Estimated by a model fitted to DFT

* diamond-cubic germanium, Sn_Ge–Te_Ge complex: ML-estimated HSE06 binding energy (positive if they attract) (between neutral defects) 0.06 eV
* C (Fd-3m), Ag on C's site next to a vacancy of C: ML-estimated HSE06 binding energy (positive if they attract) (Fermi level at mid-gap) 9.17 eV
* anatase titania, Ge_Ti–Cl_i complex: estimated HSE06 binding energy (positive if they attract) (between neutral defects) 0.12 eV
* 4H-SiC (P63mc), Mn on C's site next to Si on C's site: ML-HSE06 (remark: shallow levels aren't counted) transition level above valence band (+2/+1) 0.68 eV
* ordered Hf0.5Zr0.5O2 (No. 7), Na_Zr–Te_O complex, alloy in an ordered configuration: ML-estimated HSE06 binding energy (positive if they attract) (between neutral defects) 3.98 eV
* rhombohedral LaAlO3 (R-3c), Be on La's site next to Cu on Al's site: ML-HSE06 binding energy (positive if they attract) (between neutral defects) 0.86 eV
* wurtzite AlN (P63mc), Ge on Al's site next to Mn on Al's site: ML-HSE06 binding energy (positive if they attract) (between neutral defects) 3.54 eV
* Sc2O3 (Ia-3), Pt migration by the interstitial mechanism, bixbyite, charge +4: ML-predicted r2SCAN migration barrier 2.27 eV
* La2O3 (P-3m1), Se migration by the vacancy mechanism, hexagonal, on O's site, paired with a vacancy of O, charge 0: surrogate r2SCAN migration barrier 2.96 eV
* BN (F-43m), I on N's site next to a vacancy of N: ML-HSE06 binding energy (positive if they attract) (Fermi level at the valence band's top) -1.57 eV
* zinc-blende GaAs (F-43m), Be on Ga's site next to Hf on Ga's site: estimated HSE06 binding energy (positive if they attract) (Be_Ga(-1) + Hf_Ga(+1) → Be_Ga–Hf_Ga(0)) 0.32 eV
* β-gallia, Cr_i migration, charge state +2: estimated r2SCAN migration barrier 0.66 eV